{"formula": "KVO3", "sg": "C2/c", "case": "(100) surface, from the bulk band edges", "xc": "ML-HSE06 hybrid DFT", "ionization potential [eV]": 6.76}
{"formula": "glassy (Al₂O₃)₀.₅₆₃(La₂O₃)₀.₃₇₉(ZrO₂)₀.₀₅₈", "xc": "ML-r2SCAN meta-GGA", "remark": "a learned potential made the glass", "static dielectric constant": 15.6}
{"formula": "VLaAs₃", "sg": "Pbcm, orthorhombic", "xc": "ML-r²SCAN+rVV10", "predicted band gap [eV]": 0.00}
{"formula": "CuCo₂Hf₂", "sg": "Immm, orthorhombic", "xc": "ML-r2SCAN meta-GGA", "plasma frequency [eV]": 3.45}
{"formula": "PtCa₆Te₂(20-21) surface", "sg": "P-62m, hexagonal", "xc": "ML-r2SCAN meta-GGA", "work function [eV]": 2.73}
{"formula": "Na₂S₃", "sg": "Fdd2, orthorhombic", "case": "substitutional nitrogen impurity at the sulfur site", "xc": "an ML model of the study of a defect (r²SCAN+rVV10, against HSE06's band edges)", "remark": "further charges may be stable", "defect's formation energy in mid-gap, under the growth that favours it [eV]": 2.96}
{"formula": "Ti₁₃Ge₂O₃₀(120) surface", "sg": "Pmmm, orthorhombic", "xc": "ML-r²SCAN+rVV10", "ionization potential [eV]": 7.59}
{"formula": "Si₂Sn₈GeSe₆O", "sg": "R3m, rhombohedral", "xc": "ML-r²SCAN+rVV10", "shear modulus [GPa]": 15.9}
{"formula": "W₂TaNaN₄", "sg": "R-3m, rhombohedral", "xc": "ML-r²SCAN+rVV10", "energy of formation [eV per atom]": -0.79}
{"formula": "InRu₄Sc₅", "sg": "P4/mmm, tetragonal", "xc": "ML-r2SCAN meta-GGA", "energy of formation [eV per atom]": -0.60}
{"formula": "AlFrF₆", "sg": "R-3m, rhombohedral", "xc": "ML-r²SCAN+U", "hole mass [m_e]": 7.6}
{"formula": "Zn₂FeEr", "sg": "P6₃mc, hexagonal", "xc": "ML-r2SCAN meta-GGA", "remark": "4f levels left out", "predicted band gap [eV]": 0.00}